Values estimated by a neural network for possibly hypothetical materials:

- amorphous SiO2/HfO2 with an oxide layer of 50% In and 50% V: ML-r²SCAN (remark: a learned potential made the glass; this method failed a lab check; the HfO2 is largely crystalline) shift in threshold voltage -0.144 V
- amorphous Si64La36 oxynitride with 43% N: ML-r²SCAN+rVV10 (remark: a learned potential made the glass) mass density ρ_m 4.39 g/cm³
- monoclinic Gd2Cl5 [P21/m, monoclinic]: ML-r²SCAN+rVV10 hole effective mass 7.4 mₑ
- 1L phosphorene/Cu3Au(111) interface: ML-r²SCAN+rVV10 with HSE06 band edges (remark: this method failed a lab check) electron injection barrier 0.45 eV
- rhombohedral GaAl2As3 [R3m, rhombohedral]: ML-HSE06 with spin-orbit coupling predicted bandgap energy 1.84 eV
- ReO3 deposited on AlAs(001): ML-r²SCAN with HSE06 band edges (remark: this method failed a lab check) electron injection barrier 1.47 eV
- rhombohedral Sc8Ti11N19 [R-3m, rhombohedral]: ML-r²SCAN bulk modulus K 258 GPa
- amorphous Si88La8B4 oxynitride with 9% N: ML-r²SCAN with HSE06's shift (remark: a learned potential made the glass; this method failed a lab check) predicted optical band gap E_g from the Tauc plot 6.10 eV
- amorphous Pd68Zr20Ge12 oxide: ML-r²SCAN+rVV10 (remark: a learned potential made the glass) Young modulus 82 GPa
- trigonal Y3Sc4Ag6GeIr [P-3m1, trigonal]: ML-LDA predicted bandgap energy 0.00 eV
- melt-quenched amorphous 65.5TiO2-14.9Ta2O5-19.5ZnO (mol%): ML-r²SCAN (remark: a learned potential made the glass) static k value 24.9
- Gd5ZrN4 [C2/m], (11-2) surface: ML-r²SCAN E_surf 1.02 J/m2
- orthorhombic Hf2Mo2WSO16 [Pmm2, orthorhombic]: ML-r²SCAN+rVV10 formation enthalpy -2.47 eV per atom
- tetragonal BaZnSbP [P4/mmm, tetragonal]: ML-HSE predicted bandgap energy 0.00 eV
- rhombohedral SrY2Ag2Al7 [R-3m, rhombohedral]: ML-r²SCAN predicted bandgap energy 0.00 eV
- monoclinic ordered Mg0.5Zn0.5Pr2GeN4 [Pc, monoclinic]: ML-r²SCANh high-frequency dielectric constant 6.38